| formula | symmetry | functional | result |
|---|---|---|---|
| NbS on InP(110) | - | ML-r2SCAN | interfacial energy per unit area (γ_int) 0.3 J/m² |
| CaAsP(001) surface | Pm | ML-r2SCAN | vacuum work function 3.1 eV |